P42/mnm ZnF2(100) on Pa-3 MgSe2(100) by ML-r2SCAN+rVV10 with HSE06 band edges => conduction band offset of ZnF$_{2}$ with respect to MgSe$_{2}$ -0.62 eV
Ir$_{5}$In$_{3}$Al$_{13}$Zr$_{3}$ (space group #167) by ML-r2SCAN => longitudinal sound velocity v$_{L}$ 5.51 km s⁻¹
InLiSe (space group #63) by ML-r2SCAN => D$_{calc}$ 4.61 g/cm^3
BiHf$_{2}$P (space group #194) by ML-r2SCAN => root-mean-square Fermi velocity 4.90 ×10⁵ m/s
BaZn4Ga2 (space group P42/mnm) by ML-r2SCAN => reflectance at the dip 63.3 %
Rh2MgPt (space group R3m) by ML-r2SCAN+rVV10 => smallest intraband plasma frequency 4.06 eV
Tl4TiO4 (space group P42/n) by ML-r2SCAN => D$_{calc}$ 7.90 g/cm^3
Al$_{2}$Pb$_{2}$O$_{5}$ (space group #1) by ML-r2SCAN => largest ω$_{LO}$ among the polar modes 919 cm-1
Re$_{2}$ZnAl$_{2}$Y$_{3}$ (space group #189) by ML-r2SCAN => ħω_p (max) 3.55 eV
Ti2AgS (space group R-3m) by ML-r2SCAN => C33 205 GPa
CaInRbCl$_{6}$ (space group #149) by ML-r2SCAN+rVV10 shifted to the HSE06 gap => static refractive index n(0) 1.64
Ag$_{5}$VCo$_{4}$ (space group #123) by ML-r2SCAN => transverse contraction ratio 0.337
BeHgSe$_{2}$ (space group #115), at 300 K by ML-r2SCAN => heat capacity at constant volume (C$_{v}$) 1.65 MJ/(m³ K)
Mg$_{2}$Al$_{8}$BiB$_{4}$Rh$_{3}$ (space group #65) by ML-r2SCAN => optical absorption per unit volume of a small spherical particle in water between 700 and 1350 nm 5.16 μm²/μm³
Al3ZnTe2H18C6I9 (space group P-1) by ML-r2SCAN+rVV10 => vibrational free energy F$_{vib}$ at T = 100 K 153.4 meV atom⁻¹
In$_{3}$Si$_{3}$GeMo$_{3}$ (space group #63) by ML-r2SCAN => root-mean-square Fermi velocity 3.61 ×10⁵ m/s
LaSrBSiO$_{6}$ (space group #216) by ML-r2SCAN => atomisation energy per atom 6.52 eV atom⁻¹
ZrTi3 (space group Pmmn) by ML-r2SCAN => imaginary part of the interband dielectric function at 0.75 eV 50.9
In$_{9}$Ta$_{48}$Ba$_{3}$Sb$_{4}$ (space group #1) by ML-r2SCAN => density of states at the Fermi level 0.79 per eV per atom
Sn$_{2}$Sr (space group #191) by ML-r2SCAN => R(550 nm) 55.8 %
PdGe$_{2}$ (space group #74) by ML-r2SCAN => θ$_{Debye}$ 254 K
AuLiRbS$_{2}$ (space group #13) by ML-r2SCAN+rVV10 shifted to the HSE06 gap => refractive index at 589 nm 2.50
Ga$_{2}$GeMoN$_{6}$ (space group #155) by ML-r2SCAN => D$_{calc}$ 5.97 g/cm^3
IrZnHf (space group #111) by ML-r2SCAN => hyperbolic bandwidth 0.000 eV
Sr2Eu3MgAl7Pd3 (space group Cmmm) by ML-r2SCAN => imaginary part of the dielectric function at 633 nm 14.8
Bi$_{2}$AuMg$_{6}$ (space group #189) by ML-r2SCAN => spin-orbit-corrected cohesive energy E$_{coh}$ 2.25 eV atom⁻¹
Hf(TeO3)2 (space group Pa-3) by ML-r2SCAN => vibrational free energy F$_{vib}$ at T = 50 K 62.4 meV atom⁻¹
Ru(0001) on Ti2N(110) (anti-rutile structure) by ML-r2SCAN+rVV10 (remark: this method failed a lab check) => min(W$_{sep}$, 2γ_metal) 4.06 J/m²
SnFe$_{2}$CdP$_{4}$ (space group #121) by ML-HSE06+D3 => predicted SOC-corrected band gap 1.11 eV
BiBaAs (space group #160) by ML-r2SCAN+rVV10 => ΔH$_{f}$ (incl. SOC) -0.83 eV atom⁻¹
C8H6Cl2HgN4 (space group P21/c) by ML-r2SCAN+rVV10 shifted to the HSE06 gap => theoretical maximum power conversion efficiency of a 0.5 μm thick solar cell from direct absorption 0.3 %
RbPaO3 (space group Pm-3m) by ML-r2SCAN => vibrational free energy F$_{vib}$ at T = 100 K 41.3 meV atom⁻¹